However they are worded, all statements below give machine-learned estimates of the named method's results, not calculations or measurements. Some random noise has been added.

As for Ni2B (101) coated with Ir (111), with 8.4 atoms of S per square nanometre at the boundary (remark: this method has passed no lab check, and failed one on pairs that react), the relaxed film-substrate work of separation with ML-r2SCAN+rVV10 comes out at about 1.8 J/m².
Modelling Ge on Si's site next to Zn on Si's site in diamond cubic Si (Fd-3m) with ML-hybrid DFT (HSE06), one finds that the association energy for neutral defects (energy released on pairing) is about 0.44 eV.
ML-r2SCAN+rVV10 puts the relaxed film-substrate work of separation for CoAl (110) on WSi-terminated W5Si3 (110) with B impurities at 9.0e14 cm⁻² where the two meet (remark: this method has passed no lab check, and failed one on pairs that react) at about 3.9 J/m².
The pair binding energy for neutral defects (positive = bound) that ML-hybrid DFT (HSE06) assigns to N on As's site next to interstitial Na in cubic BAs (F-43m) is 1.51 eV.
When a vacancy with one S and three Se on neighbouring lattice sites in diamond cubic Si (Fd-3m) (remark: all defects neutral) is treated with ML-hybrid DFT (HSE06), the total cluster binding energy is 10.7 eV.
The interfacial work of separation (both surfaces relaxed, impurity retained by the one that binds it more strongly) that ML-DFT (r2SCAN) assigns to Rh (111) on LiNbO3 (11-20) with F at a dose of 9.8e14 cm^-2 where the two meet (remark: not checked against measurements) is 0.7 J/m².
What does ML-hybrid DFT (HSE06) give for the binding energy (separated minus paired, all defects neutral) of the 1NN complex of a single Cu atom replacing Te with an adsorbed Li atom in ML MoTe2? about 1.28 eV.
Turning to CuPd (110) bonded to PtCoO2 (01-12) with P at an areal density of 5.8 nm^-2 in between (remark: not checked against measurements), the ML-DFT (r2SCAN) relaxed film-substrate work of separation amounts to 1.41 J/m².
